Surrogate-model predictions

4H-CSi in P63mc, no. 186, Si-site N adjacent to an interstitial Li atom; ML-predicted HSE06; binding energy ((N_Si-Li_i)^0 formed from N_Si^- + Li_i^+, > 0 is attractive): 2.06 eV
monoclinic HfO2 in P21/c, no. 14, Hf-site B adjacent to a Hf-on-O antisite; surrogate HSE06; binding energy ((B_Hf-Hf_O)^- formed from B_Hf^- + Hf_O^0, > 0 is attractive): 3.16 eV